Surrogate-model predictions

formula & method & work of separation [J/m²] \\
\hline
tantalum ditelluride (20-1)/Pt3Si (110) interface & ML-r2SCAN+rVV10 & 1.1 \\